formula & symmetry & case & theory & remark & result \\
\hline
Ga₉Co₄Fe₃Ta₂ & P4/mmm, No. 123 & neutral vacant Co site, Co-rich & ML-r²SCAN & - & formation enthalpy 0.3 eV \\
Nb₄BAs₃ & P6₃/mmc, No. 194 & - & ML-r²SCAN & - & predicted bandgap 0.0 eV \\
Ir₂P/β-Ga₂O₃(001) & - & - & ML-r²SCAN & - & interfacial energy 1.4 J m-2 \\
Rh₇Sn₉Nb₂Ti₆Y₉ & P4/mbm, No. 127 & - & ML-r²SCAN & - & bulk modulus 108 GPa \\
Fe(110)/Ta₂O₅(111) interface & - & - & ML-r²SCAN+rVV10 with HSE06 band edges & - & barrier height ΦBn 0.9 eV \\
ML α-In₂Se₃ (octahedral In down) on a TiN(100) electrode & - & - & ML-r²SCAN+rVV10 & - & ideal work of separation (unrelaxed) 1.0 J m-2 \\
amorphous Ta53Nb38B9 oxide & - & - & ML-r²SCAN & a learned potential made the glass & dielectric constant κ (static) 19 \\
Y₃Ba₅B₇S₆O₃₈ & C2/c, No. 15 & - & ML-HSE06+D3 & - & predicted bandgap 7.4 eV \\
amorphous Te₀.₇₈As₀.₁₈Ta₀.₀₄ & - & - & ML-r²SCAN with HSE06's shift & a learned potential made the glass; this method failed a lab check & predicted band gap energy by the Tauc method 0.6 eV \\
CuHo₂B₈O₁₆ & P2₁/c, No. 14 & - & ML-r²SCAN & - & hole effective mass mp* 21 m_0 \\
GaRbTe₂ & I4/mcm, No. 140 & - & ML-HSE06 & - & enthalpy of formation -0.8 eV atom⁻¹ \\
Ag₀.₅K₀.₅TaO₃/Pb₀.₅Sr₀.₅TiO₃ (substrate: LaInO₃(001)) & - & - & an ML model of a dielectric-dependent hybrid+SOC & this method failed a lab check & valence band offset of K₀.₅Ag₀.₅TaO₃ with respect to Sr₀.₅Pb₀.₅TiO₃ -0.6 eV \\
SrGeF₆ & P3̄1c, No. 163 & - & ML-r²SCAN & - & electron effective mass 0.7 m_0 \\
Cr2Ag4Au2Se5S & P4nc & - & ML-r²SCAN & - & optical dielectric constant calculated with r2SCAN 10 \\
Tl2HgF4 & Cmmm & - & ML-r²SCAN & - & high-frequency relative permittivity 3.4 \\
Sr3Si3Ag6Pt2S16 & I4/mmm & Ag and Sr on each other's sites, charge: 0 & ML-r²SCAN & - & energy required to interchange two atoms on nearby lattice sites 0.9 eV \\
Ir₃CrLa₄O₁₂ & P3m1, No. 156 & (101̄1) surface & ML-r²SCAN & - & surface energy per unit area 1.4 J m-2 \\
amorphous SiO2/HfO2 with an oxide layer of 75% Sc and 25% B & - & - & ML-r²SCAN & a learned potential made the glass; this method failed a lab check; the HfO2 is largely crystalline & threshold voltage shift ΔVth -0.13 V \\
In₂CdCu₂Se₅ & Cm, No. 8 & neutral vacant Se site, Se-rich & ML-r²SCAN+rVV10 & - & formation enthalpy 2.1 eV \\
amorphous aluminum silicon lanthanum oxynitride (Al₀.₆Si₀.₃₃La₀.₀₇O₁.₃₈₂N₀.₁₈₈) & - & - & ML-r²SCAN & a learned potential made the glass & predicted band gap (tail states included) 3.6 eV \\
ML PdSe₂ on a Cu(100) electrode & - & - & ML-r²SCAN+rVV10 & - & ideal work of separation (unrelaxed) 2.0 J m-2 \\
Na₂Si₃O₇ & P2₁/c, No. 14 & vacant O site & ML-r²SCAN with HSE06 band edges & further charges may be stable & transition level ε(0/-) measured from the VBM 6.4 eV \\
BaCo2O4 & P21/m & (21-1) surface & ML-RPBE & - & energy of adsorption of COOH (GGA-RPBE) -1.0 eV \\
HfMgSn & I4/mmm & (101) surface & ML-r²SCAN & - & surface energy per unit area 1.3 J m-2 \\